Estimates only: a machine-learned model predicted what each named method would give, and no value below is a calculation or measurement. Some random noise has been added.

The ML-estimated HSE functional places the pairing energy for neutral pair from neutral constituents (> 0 is attractive) for As on O's site next to Bi on O's site in monoclinic HfO2 (P21/c) at 1.3 eV.
For a system consisting of sodium at an interstitial site at the interface that Si(001) forms with ZrRh₃ (relaxed from COD 1539035) (remark: an idealized interface), the ML-estimated r²SCAN interfacial segregation energy is about -1.7 eV.
For an extra nickel atom between lattice sites trapped by a complex of one vacancy and two Sb on adjoining lattice sites in diamond-cubic Ge (remark: all defects neutral), ML-estimated HSE gives the interstitial trapping energy as 2.4 eV.
In this work, the Eb (positive = bound) for neutral pair from neutral constituents for the Te_As-Mg_B complex in zinc-blende AsB at the ML-estimated HSE level is about 2.17 eV.
The short answer is that the ML-estimated r²SCAN interfacial dopant segregation energy for a single tungsten interstitial at the buried interface of CoSi (FeSi type)-covered Si(110) (remark: an idealized interface) is -3.8 eV.
The ML-estimated r²SCAN functional places the segregation energy per atom (most stable interface position minus a position inside the semiconductor) for the VSi₂/SiGe(001) interface with hydrogen at an interstitial site (remark: an idealized interface) at -1.6 eV.
The segregation energy (dopant energy at the best interface site minus that inside the semiconductor) obtained with ML-estimated r²SCAN for the Pd_i defect at the boundary between SiGe(001) and a film of Lu (remark: an idealized interface) is about -2.3 eV.
We report the ML-estimated r²SCAN segregation energy per dopant atom for the Mo (bcc)/Si(111) heterointerface hosting substitutional bismuth (remark: an idealized interface) as -1.26 eV.
Next is ZrO₂(001) (tetragonal zirconia type) covered first with sulfur at an areal density of 7.7 nm^-2 and then with Mo(110) (remark: not checked against measurements), where ML-estimated r²SCAN puts the interfacial work of separation at about 0.02 J/m^2.
Within ML-estimated HSE, the association energy (neutral pair from neutral constituents, positive = bound) for a Zn–Pt defect pair (Zn_i–Pt_i) in α-tin monoxide comes to 1.49 eV.
Based on ML-estimated r²SCAN, the interface segregation energy (referenced to the dopant inside the semiconductor, negative if the best interface site attracts it) for an interface between Re (hcp) and Si(110) containing an extra zinc atom between lattice sites (remark: an idealized interface) is estimated at -1.5 eV.
The ML-estimated r²SCAN+rVV10 value of the relaxed interfacial work of separation for Mo(110) in contact with X1 oxyorthosilicate-structured La₂SiO₅(100) across an interface containing zirconium at an areal density of 11.4 nm^-2 (remark: this method failed a lab check: a work of adhesion's change between two substrates) is 1.6 J/m^2.
System: Cd(0001) on ZrO₂(101) (tetragonal zirconia type) with 12.1 atoms/nm² of chlorine between them (remark: not checked against measurements); functional: ML-estimated r²SCAN; film-substrate work of separation (including relaxation, with the impurity remaining on the surface where it is more stable): 0.3 J/m^2.
Within ML-estimated HSE, the binding energy (positive if they attract) (between neutral defects) for a Mo interstitial defect adjacent to a Zr interstitial defect in sinoite (Si2N2O) comes to 2.3 eV.
Checked the ML-estimated HSE binding energy (positive if bound) for neutral pair from neutral constituents for Mo_i-V_As in cubic boron arsenide and got 4.42 eV.
If ML-estimated r²SCAN is used for one copper atom in an interstitial position at the plane of contact between TaNi₂ (relaxed from COD 1522278) and SiGe(001) (remark: an idealized interface), the resulting segregation energy per dopant atom is -1.2 eV.
Within ML-estimated HSE, the binding energy Eb for neutral pair from neutral constituents (positive means attraction) for a nitrogen–aluminum defect pair (N_{Si}–Al_{i}) in zinc-blende Si0.5Ge0.5 (ordered alloy structure) comes to about 3.1 eV.
We consider the cadmium-on-Mo substitution and the Li_Mo substitutional defect in adjacent positions in the 1L MoSe₂ lattice, for which the ML-estimated HSE pair stabilization energy (energy saved by combining two neutral defects into a neutral complex) is 0.88 eV.
